Estimates for ideal, clean interfaces

formula	functional	work of separation [J/m²]
hexagonal Mo2GaC(0001)/tetragonal CoGa3(111)	estimated r2SCAN+rVV10	4.07